Estimates, from a fitted model

MoPb5S8 has an ML-estimated refractive index of approximately 3.25.